Task: estimate the ML-HSE06 + SOC result for Zn0.4375Cd0.375Mg0.1875S0.1875Te0.8125/Hg0.6875Zn0.3125S0.375Te0.625 on InAs(001) (remark: this method failed a lab check).
Answer: valence band offset (Zn0.4375Cd0.375Mg0.1875S0.1875Te0.8125 relative to Hg0.6875Zn0.3125S0.375Te0.625) -0.24 eV

Task: estimate the ML-DFT-r2SCAN result for Ni5Ga3 on SiGe(110).
Answer: interface energy per unit area 0.56 J m⁻²

Q: What does ML-DFT-r2SCAN give for a dilute Ir solute in Sn (space group I41/amd)?
A: The heat of solution with respect to the pure elemental solute is 0.24 eV.

Task: estimate the ML-r²SCAN+rVV10 result for amorphous Si0.58Al0.42O0.858N0.621 (remark: a learned potential made the glass).
Answer: formation energy per atom -2.19 eV atom⁻¹

Q: What does ML-r²SCAN+rVV10 with HSE06 band edges give for TaVO5(100) (Pnma)/CuI(110) (F-43m)?
A: The valence band offset (TaVO5 relative to CuI) is -3.14 eV.

Task: estimate the ML-r²SCAN with HSE06 band edges result for interstitial Y in AgY3F10 (space group Fm-3m) (in the growth that favours it most) (remark: further charges may be stable).
Answer: ΔH_f (E_F = E_VBM + E_g/2) 5.11 eV

Task: estimate the ML-PBE0 result for C20H36N2O4 (space group R3m).
Answer: formation enthalpy -0.27 eV atom⁻¹

Task: estimate the ML-r²SCAN+rVV10 with HSE06 band edges result for monolayer InSe on RuAl(110) (remark: this method failed a lab check).
Answer: n-SBH 0.84 eV

Task: estimate the ML-r²SCAN with HSE06 band edges result for interstitial O in HfSiO4 (space group I41/amd) (remark: further charges may be stable).
Answer: trap level E_t − E_v (+/0) 0.95 eV

Task: estimate the ML-r²SCAN+D3 result for amorphous Ge16Al3Te69Se12 (remark: a learned potential made the glass).
Answer: estimated gap without tail states 1.02 eV

Q: What does ML-r²SCAN+rVV10 give for C2/m Ga4GeO8(20-1) on P-3m1 BaMg2P2(0001) (remark: this method failed a lab check)?
A: The work of separation W_sep is 0.68 J m⁻².

Q: What does ML-DFT-r2SCAN give for Mn and Pd on each other's sites in Mn3PdN (space group P-4m2) (charge: 0)?
A: The E_f (close antisite pair) is 1.67 eV.

Task: estimate the ML-DFT-r2SCAN result for the (111) surface of MnFe6Pd5 (space group Cmmm).
Answer: surface energy per unit area 1.90 J m⁻²

Task: estimate the ML-DFT-r2SCAN result for cubic CoRu12 (space group Fm-3m).
Answer: electrical resistivity at 300 K 16.4 uOhm cm

Q: What does ML-DFT-r2SCAN give for the (10-12) surface of HgTaS2 (space group P63/mmc)?
A: The WF is 4.74 eV.

Q: What does ML-DFT-r2SCAN give for monoclinic Cd2HgNa2Te4 (space group C2/c)?
A: The formation enthalpy is -0.65 eV atom⁻¹.

Q: What does ML-DFT-r2SCAN give for monoclinic Al2La3Zn4 (space group C2/m)?
A: The formation enthalpy is -0.42 eV atom⁻¹.

Q: What does ML-r²SCAN with HSE06 band edges give for the Au2Ga/AlAs(110) metal-semiconductor junction (remark: this method failed a lab check)?
A: The n-SBH is 1.14 eV.

Q: What does ML-DFT-r2SCAN give for amorphous SiO2/HfO2 with a mixed-oxide dipole layer (75% Sn, 25% Be) (remark: a learned potential made the glass; this method failed a lab check; the HfO2 is largely crystalline)?
A: The threshold-voltage change (ΔV_TH) is 0.003 V.

Q: What does ML-r²SCAN with HSE06's shift give for amorphous Sr24Ga10Se45S21 (remark: a learned potential made the glass; this method failed a lab check)?
A: The estimated E_g (Tauc) is 2.14 eV.

Q: What does ML-r²SCAN+rVV10 give for amorphous Al73B27 oxynitride with 38% N (remark: a learned potential made the glass)?
A: The mass density (ρ) is 2.86 g/cm3.

Task: estimate the ML-r²SCAN with HSE06's shift result for amorphous (La2O3)0.266(ZnO)0.418(GeO2)0.228(HfO2)0.089 (remark: a learned potential made the glass; this method failed a lab check).
Answer: estimated E_g (Tauc) 4.43 eV

Task: estimate the ML-DFT-r2SCAN result for orthorhombic ordered In0.5Al0.5 (space group Pnnm).
Answer: mean κ_lat at 300 K with no phonon–isotope scattering (r2SCAN phonon BTE) 3.12 W/mK

Task: estimate the ML-r²SCAN+rVV10 with HSE06 band edges result for TeO3(01-12) (R-3c)/InP(110) (F-43m).
Answer: valence band offset (TeO3 relative to InP) -2.38 eV

Task: estimate the ML-DFT-r2SCAN result for the (111) tetragonal Ba2Ga5Ru2 surface (space group P4/mmm).
Answer: WF 3.12 eV

Task: estimate the ML-DFT-r2SCAN result for tetragonal DyMg2Pd3 (space group I4/mmm).
Answer: electrical resistivity at 300 K 11.4 uOhm cm

Q: What does ML-DFT-r2SCAN give for orthorhombic Au8PdSn2 (space group Immm)?
A: The intraband plasma frequency is 5.65 eV.

Q: What does ML-HSE06 + SOC give for AlSb/Al0.125Ga0.875As0.4375Sb0.5625 on InSb(110) (remark: this method failed a lab check)?
A: The conduction band offset (Al0.125Ga0.875As0.4375Sb0.5625 relative to AlSb) is -1.18 eV.

Q: What does an ML model of a learned potential give for amorphous Ge28Se47S25?
A: The mass density (ρ) is 3.36 g/cm3.

Q: What does ML-DFT-r2SCAN give for Au in Al at 900 K?
A: The free energy change per solute atom on segregation from the bulk to grain boundaries is -0.43 eV.

Q: What does ML-HSE06 + SOC give for In0.5Ga0.5P/In0.6875Al0.125Ga0.1875As on GaSb(110) (remark: this method failed a lab check)?
A: The valence band offset (In0.5Ga0.5P relative to In0.6875Al0.125Ga0.1875As) is -0.10 eV.

Task: estimate the ML-DFT-HSE06 result for AuInS2 (space group P63/mmc).
Answer: estimated energy band gap 1.73 eV